Output of a DFT surrogate for materials that may not exist

When Mo2YNaO8 [Pbcn, no. 60] is calculated with ML-r²SCAN+rVV10, the bulk modulus B is 55 GPa. We ran ML-r²SCAN+rVV10 on BiMgIn2S6 [P21/m] and found that its bulk modulus B is 42 GPa.